Estimates, from a fitted model

# ML-estimated conductivity effective mass of electrons [m₀]; ML-estimated band gap [eV]; ML-estimated isotropic shear modulus [GPa]
palladium monochloride (PdCl) | 1.29, 1.51, 11.6
CS | 1.58, 4.59, 2.69
Mg3InFeO6 (magnesium indium iron oxide) | 4.85, 2.51, 77
HgFe2S4 (mercury iron sulfide) | 1.82, 0.80, 18.1
Eu0.01TePb0.99 | 0.055, 0.33, 23.2
NaZnN (sodium zinc nitride) | 0.143, 1.43, 53
CuSeBr | 0.58, 1.66, 11.0
P0.69As0.31I3 [R-3] | 1.09, 2.08, 5.6
Cd1.15In1.7Sn0.15O3.97S0.03 | 0.218, 3.15, 48.9
CoSb2.99Te0.01 | 0.52, 0.26, 62
KLu2Cl6Br | 1.25, 6.10, 9.4
InGaCaO4 | 0.312, 4.07, 55
Tl3CeCl6 (thallium cerium chloride) | 8.3, 2.92, 9.0